# Approximate values from a learned model for known or invented materials (not first-principles results)

Q: What does ML-r2SCAN give for a (100)-oriented Rb10Ga2Fe5Sb3Te20 surface (space group P21/c, monoclinic) (from the bulk band edges)?
A: The ionization energy is 4.28 eV.

Task: estimate the ML-r2SCAN+U result for a (0001)-oriented KNi4O8 surface (space group R-3m, rhombohedral) (from the bulk band edges).
Answer: ionization energy 3.19 eV

Q: What does ML-r2SCAN give for a (001)-oriented LaCuW2O8 surface (space group P-1, triclinic) (from the bulk band edges)?
A: The ionization energy is 5.87 eV.

Task: estimate the ML-HSE06 result for a (001)-oriented CrBi(PO4)2 surface (space group P21/m, monoclinic) (from the bulk band edges).
Answer: ionization energy 7.59 eV

Task: estimate the ML-r2SCAN result for a (0001)-oriented SrGeN2 surface (space group R-3, rhombohedral) (from the bulk band edges).
Answer: ionization energy 2.87 eV

Q: What does ML-HSE06 give for a (010)-oriented AgZnAsS4 surface (space group Pna21, orthorhombic) (from the bulk band edges)?
A: The ionization energy is 6.72 eV.

Q: What does ML-r2SCAN give for a (201)-oriented InCr3S5 surface (space group C2/m, monoclinic) (from the bulk band edges)?
A: The ionization energy is 5.30 eV.

Q: What does ML-HSE06 give for a (010)-oriented InGeSiP surface (space group Pmn21, orthorhombic) (from the bulk band edges)?
A: The ionization energy is 4.83 eV.

Q: What does ML-r2SCAN give for a (001)-oriented SrMn2Sb2 surface (space group P21/m, monoclinic) (from the bulk band edges)?
A: The ionization energy is 4.04 eV.

Task: estimate the ML-r2SCAN+rVV10 result for a (011)-oriented AgNpSe2 surface (space group P21/c, monoclinic) (from the bulk band edges).
Answer: ionization energy 4.91 eV

Q: What does ML-r2SCAN give for a (01-1)-oriented Ca4HfN4 surface (space group P-1, triclinic) (from the bulk band edges)?
A: The ionization energy is 2.54 eV.

Task: estimate the ML-r2SCAN result for a (100)-oriented Ra2Y3Si2O8F5 surface (space group Pba2, orthorhombic) (from the bulk band edges).
Answer: ionization energy 6.36 eV

Q: What does ML-HSE06 give for a (10-1)-oriented Cs3Na9HoTe2Se6 surface (space group Pm, monoclinic) (from the bulk band edges) (remark: 4f levels left out)?
A: The ionization energy is 3.83 eV.

Q: What does ML-r2SCAN give for a (010)-oriented Mg2AlSbN4 surface (space group Pmn21, orthorhombic) (from the bulk band edges)?
A: The ionization energy is 5.03 eV.

Task: estimate the ML-HSE06 result for a (10-1)-oriented YZrAsS5 surface (space group P21/c, monoclinic) (from the bulk band edges).
Answer: ionization energy 6.28 eV

Task: estimate the ML-HSE06 result for the (100) surface of Ti(CN2)2 (space group Pn-3m) (from the bulk band edges).
Answer: ionization energy 7.53 eV